# A fitted model's guesses for real and hypothetical materials (not calculations)

When a ZnInGaTe3Se(1 1 1) slab [P1, triclinic] (from the bulk band edges) is calculated with ML-DFT-HSE06, the E_vac − E_CBM is 3.96 eV.